Surrogate-model predictions

Pt(001)/TiSi₂(001) (C49 structure) stack; ML-predicted r2SCAN+rVV10 (remark: this method has passed no lab check, and failed one on pairs that react); work of separation (WoS) 5.21 J/m^2
Ibam SiSe₂(010)/F4̄3m CdSe(110); ML-predicted r2SCAN+rVV10; work of interfacial separation 0.21 J/m^2
Pt₃Sn(111)/Pd₂Si(0001) (Fe2P type) stack; ML-predicted r2SCAN+rVV10 (remark: this method has passed no lab check, and failed one on pairs that react); work of separation (WoS) 2.89 J/m^2
Pnma Cr₃C₂(101)/Pm3̄m FeCo(110); ML-predicted r2SCAN+rVV10; work of interfacial separation 4.71 J/m^2
TiAl(101) on Si-ended Mo5Si3(110) (W5Si3 structure); ML-predicted r2SCAN+rVV10 (remark: this method has passed no lab check, and failed one on pairs that react); work of separation (WoS) 3.41 J/m^2
P4₂/nmc ZrO₂(001)/Pm3̄m KZnF₃(100); ML-predicted r2SCAN+rVV10; work of interfacial separation 1.33 J/m^2
Fm-3m LaMg3(110) on P63/mmc MoS2(0001); ML-predicted r2SCAN+rVV10 (remark: this method failed a lab check: work of separation); work of interfacial separation 1.01 J/m^2
P63/mmc Cr2AlC(0001) on I41/amd BaCu2O2(100); ML-predicted r2SCAN+rVV10 (remark: this method failed a lab check: work of separation); work of interfacial separation 1.87 J/m^2
P63/mmc TiSe(10-10) on Pnma ZrGe(001); ML-predicted r2SCAN+rVV10; work of interfacial separation 1.25 J/m^2
I4/mcm Nb₅Si₃(110)/Fm3̄m Cs₂PbCl₆(110); ML-predicted r2SCAN+rVV10 (remark: this method failed a lab check: work of separation); work of interfacial separation 2.58 J/m^2
Hf(0001)/LaScO₃(010) (orthorhombic perovskite type) stack; ML-predicted r2SCAN+rVV10 (remark: this method failed a lab check: a work of adhesion's change between two substrates); work of separation (WoS) 2.11 J/m^2
Cmce P(010) on Pnma LaRhO3(001); ML-predicted r2SCAN+rVV10; work of interfacial separation 1.27 J/m^2
Pnma NaMgF₃(001)/Cmc2₁ Sr₂Nb₂O₇(010); ML-predicted r2SCAN+rVV10; work of interfacial separation 0.86 J/m^2
P6₃/mmc Ti₂AlC(0001)/Pna2₁ ZnGeN₂(010); ML-predicted r2SCAN+rVV10 (remark: this method failed a lab check: work of separation); work of interfacial separation 3.95 J/m^2
Cd(0001)/Mg-terminated KMgF₃(001) (cubic perovskite type) stack; ML-predicted r2SCAN+rVV10 (remark: this method failed a lab check: a work of adhesion's change between two substrates); work of separation (WoS) 0.3 J/m^2
R3̄m Pt₂Te₃(0001)/P6₃/mmc InSe(0001); ML-predicted r2SCAN+rVV10 (remark: this method failed a lab check: work of separation); work of interfacial separation 0.31 J/m^2
Pm3̄m TbHg(110)/P4₁32 Nb₃Al₂C(110); ML-predicted r2SCAN+rVV10; work of interfacial separation 2.79 J/m^2
P6₃/mmc Ru(101̄1)/I4/mmm ZrAl₃(101); ML-predicted r2SCAN+rVV10; work of interfacial separation 4.44 J/m^2
Pnma Ir₃Si₄(100)/Cmcm SnSe(010); ML-predicted r2SCAN+rVV10 (remark: this method failed a lab check: work of separation); work of interfacial separation 1.02 J/m^2
I4/mmm Gd2BiO2(001) on I-42m Cu2ZnSiTe4(001); ML-predicted r2SCAN+rVV10 (remark: this method failed a lab check: work of separation); work of interfacial separation 2.08 J/m^2
Cmcm ScGe(001)/Fm3̄m Co₂MnGa(100); ML-predicted r2SCAN+rVV10; work of interfacial separation 3.38 J/m^2
Cmcm CaPtO₃(110)/Fd3̄m Ca₂Nb₂O₇(110); ML-predicted r2SCAN+rVV10; work of interfacial separation 1.12 J/m^2
R3̄m NaYS₂(101̄4)/Pnma SrZnO₂(001); ML-predicted r2SCAN+rVV10; work of interfacial separation 1.13 J/m^2
Fm3̄m YPo(100)/Fd3̄m YPt₂(110); ML-predicted r2SCAN+rVV10; work of interfacial separation 2.13 J/m^2